Approximate values: calculated results with some random noise added.

Turning to Ga_i diffusion in rhombohedral YOF (q=+1), the approximate r2SCAN upper-bound estimate of the three-dimensional migration energy barrier amounts to about 2.5 eV.
Entry for yttrium-vacancy-assisted migration of yttrium-site magnesium in rhombohedral YOF (q=-4) (remark: 1 of the search's elastic bands or relaxations gave no result, which could hide a lower path; The guest and the vacancy have formal charges of one sign, so they may repel, and be kept together only by the definition): approximate r2SCAN maximum saddle-point energy of jumps in which the solute moves = about 2.4 eV.
With approximate r2SCAN, the (0/+1) charge transition level above the VBM for B on Ga's site next to interstitial Ga in wurtzite GaN (P63mc) is 2.40 eV.
The short answer is that the approximate HSE06 with spin–orbit coupling E_seg (bulk → site) for S for Si in plane 2 (site 1, with 4 Si as neighbours) at a contact of amorphous Ti0.33Si0.67 on Si, sample 2 is about -2.07 eV.
In approximate r2SCAN, the E_seg (relative to bulk In0.25Ga0.75As) associated with Se in place of As at the interface of In0.25Ga0.75As on GaAs(001) (1.56×10¹⁴ per cm²) is 0.0 eV.
As for a Σ7(123) grain boundary in Mo, second form, with C for its tight atom, the grain boundary segregation energy per defect with approximate r2SCAN (VASP, on a learned potential's structure, cutoff ev: 450, mesh ang: 32, semicore: True) comes out at about -2.97 eV.
Approximate r2SCAN (VASP, relaxed, k points: 4, spin orbit: False) predicts the change in n-type Schottky barrier height for Sn for Si in plane 3 (site 2, with 1 Ge and 3 Si as neighbours) at a contact of amorphous Ti0.33(Si,Ge)0.67 on Si0.5Ge0.5, sample 4 to be -0.09 eV.
The entry for BiOCl on WTeS (remark: this method failed a lab check: barrier for holes) records the approximate r2SCAN+rVV10 with HSE06 band edges hole barrier from WTeS into BiOCl as 1.92 eV.
The W_sep (unrelaxed) that approximate r2SCAN assigns to crystalline W3TaC4 on HfO2, with 7 interfacial O atoms per nm² (remark: a learned potential made the glass) is 1.9 J m-2.
For a F_O-V_Ge pair in hexagonal GeO2 (remark: F_O–v_Ge can rearrange into a lower defect; v_Ge can rearrange into a lower defect), the Eb for F_O^{•} + V_Ge′′ -> (F_O–V_Ge)′ (energy cost of separating the pair) expected from approximate HSE06 is about 3.8 eV.
The value we adopt for the approximate HSE06 Eb for EF = Ev + Eg/2 (energy cost of separating the pair) of a Si_Hf-Ti_Hf pair in polar orthorhombic HfO2 (Pca2_1) is 0.7 eV.
The metastable (-2/-1) charge transition level above the VBM that approximate r2SCAN assigns to an Al_Hf-Sr_Hf pair in m-HfO2 (remark: the host may rearrange around Al_Hf–Sr_Hf(-1)) is about 1.33 eV.
